# Surrogate-model predictions (not first-principles results)

orthorhombic Ba2BN2F (Pnma, no. 62) / ML-DFT (r2SCAN) / transverse sound speed 1.87 km/s
Y8CoCu2 (C2/m) / ML-DFT (r2SCAN) / transverse sound speed 2.16 km/s